Estimates for ideal, clean interfaces

formula; method; interfacial work of separation [J/m2]
B2 HoRh(110) covered by orthorhombic CaTi2O4(010); surrogate r2SCAN+rVV10; 2.51